Estimated by a model fitted to DFT

Within surrogate r2SCAN, B(i) in charge state -1 in ZrO2 (monoclinic) is found to have a hopping barrier for long-range diffusion of 1.78 eV.
Re on Mg's site next to Sn on Mg's site in B1 MgO was studied in surrogate HSE06 (remark: shallow levels aren't counted), where its (+5/+4) level measured from the valence band maximum equals 1.41 eV.